These calculated values have been blurred a little, so none is exact

compound & space group & case & method & remark & result \\
\hline
diamond cubic Si & Fd-3m, No. 227 & oxygen at an interstitial site complexed with sulfur at a substitutional site & approximate HSE06 & - & transition level above valence band (+2/+1) 0.7 eV \\
monoclinic HfZrO4 & Pc, No. 7 & carbon dopant on an oxygen site complexed with a carbon dopant on an oxygen site, compositionally ordered alloy & approximate HSE06 & the host may rearrange around C_O–C_O(+6); C_O–C_O(+6) may not be converged; a level of C_O–C_O may be missing & transition level above valence band (+6/+4) 1.16 eV \\
hexagonal GaN & - & gallium-site vacancy complexed with a magnesium dopant on a gallium site & approximate HSE06 & Mg_Ga–v_Ga(+2) can rearrange into a lower defect; the host may rearrange around Mg_Ga–v_Ga(+2); the host may rearrange around Mg_Ga–v_Ga(+1); Mg_Ga–v_Ga can rearrange into a lower defect & transition level above valence band (+2/+1) 0.4 eV \\
InGaZnO4 & P2/m & F on O's site next to Sn on In's site, an ordered alloy & approximate HSE06 & at or just beyond a band edge in HSE06 & transition level above valence band (+2/0) 3.49 eV \\
4H-SiC & P63mc & Be on Si's site next to Ga on Si's site & approximate HSE06 & - & transition level above valence band (0/-1) 0.43 eV \\
o-HfO2 & Pca21, No. 29 & strontium dopant on a hafnium site complexed with a scandium dopant on a hafnium site & approximate HSE06 & the host may rearrange around Sc_Hf–Sr_Hf(+1) & transition level above valence band (+1/0) 0.87 eV \\
α-Al2O3 & - & zirconium dopant on an aluminum site complexed with a carbon dopant on an oxygen site & approximate HSE06 & C_O–Zr_Al(-2) is lower with its parts further apart; C_O–Zr_Al(-2) has rearranged away from the named sites; the host may rearrange around C_O–Zr_Al(-2) & transition level above valence band (-1/-2) 6.78 eV \\
hexagonal La2O3 & P-3m1 & Si on La's site next to a vacancy of O & approximate HSE06 & - & transition level above valence band (+1/-1) 4.94 eV \\
β-Ga2O3 & C2/m & Be on Ga's site next to interstitial Li & approximate HSE06 & - & transition level above valence band (+1/0) 0.56 eV \\
2H-WS2 & P63/mmc, No. 194 & niobium dopant on a tungsten site complexed with a nitrogen dopant on a sulfur site & approximate HSE06 & - & transition level above valence band (0/-1) 0.88 eV \\
Si2N2O & Cmc21 & B on Si's site next to N on O's site & approximate HSE06 & - & transition level above valence band (-1/-2) 3.87 eV \\
cubic GaP & - & gallium-site vacancy complexed with a nitrogen dopant on a phosphorus site & approximate HSE06 & N_P–v_Ga(+1) can rearrange into a lower defect; the host may rearrange around N_P–v_Ga(+1); N_P–v_Ga can rearrange into a lower defect; at or just beyond a band edge in HSE06 & transition level above valence band (+1/0) -0.24 eV \\
monoclinic ZrO2 & P21/c & La on Zr's site next to Sc on Zr's site & approximate HSE06 & the host may rearrange around La_Zr–Sc_Zr(+1); a lower state of La_Zr–Sc_Zr(+1) may be missing; the host may rearrange around La_Zr–Sc_Zr(0) & transition level above valence band (+1/0) 1.16 eV \\
wurtzite AlN & P63mc & B on Al's site next to a vacancy of Al & approximate HSE06 & B_Al–v_Al can rearrange into a lower defect & transition level above valence band (+1/0) 1.21 eV \\
HfSiO4 & I41/amd & N on O's site next to Ti on Hf's site & approximate HSE06 & N_O–Ti_Hf(+4) may not be converged; the host may rearrange around N_O–Ti_Hf(+4) & transition level above valence band (+4/+3) 1.33 eV \\
β-Si3N4 & - & titanium dopant on a silicon site complexed with a carbon dopant on a nitrogen site & approximate HSE06 & - & transition level above valence band (-1/-2) 4.82 eV \\
quartz (SiO2) & P3221, No. 154 & tin dopant on a silicon site complexed with a magnesium dopant on a silicon site & approximate HSE06 & - & transition level above valence band (-1/-2) 3.91 eV \\